Q: What does ML-r2SCAN meta-GGA give for Y₆Zn₇InRu₂ in Pm?
A: The ρλ product along the best axis is 17.0 ×10⁻¹⁶ Ω m².